Calculated results with some random noise added

LaAlO3 (R-3c), F migration by the interstitial mechanism, rhombohedral, charge +1 | approximate r2SCAN meta-GGA (remark: r2SCAN's barrier changed by +0.34 eV from the smaller supercell to the larger, so it may not be converged in the cell's size; At the highest saddle the closed shell isn't the lowest electronic state) | migration barrier within the (0 0 1) plane 2.93 eV
WS2 (P63/mmc), Na migration by the interstitial mechanism, bulk 2H, charge +1 | approximate r2SCAN meta-GGA (remark: r2SCAN's barrier changed by -0.16 eV from the smaller supercell to the larger, so it may not be converged in the cell's size) | migration barrier within the (0 0 1) plane 1.77 eV